# Values estimated by a neural network for materials that may not exist (not calculations)

At the ML-r²SCAN level, a Hf3Ta10Nb3C8(20-1) slab in #1 shows a work function of 4.10 eV.
According to ML-r²SCAN, the (111) surface of Mo3ZnN in Pm-3m has a work function of 4.94 eV.